Machine-learning estimates, not calculations

According to ML-estimated r²SCAN+rVV10, TiSi2(001) (Fddd)/tetragonal BaS3(100) (remark: this method failed a lab check: work of separation) has a W_sep of 1.8 J/m^2.

At the ML-estimated r²SCAN+rVV10 level, Fm-3m ZrB12(100) on P4132 Ta3Al2C(100) shows a W_sep of 5 J/m^2.

According to ML-estimated r²SCAN+rVV10, Pmc21 AlGaN2(100) [wurtzite (11-20)] on Pm-3m K3AuO(110) has a W_sep of 0.9 J/m^2.

According to ML-estimated r²SCAN+rVV10, orthorhombic NbB(010)/monoclinic BiVO4(110) (remark: this method failed a lab check: work of separation) has a W_sep of 2.4 J/m^2.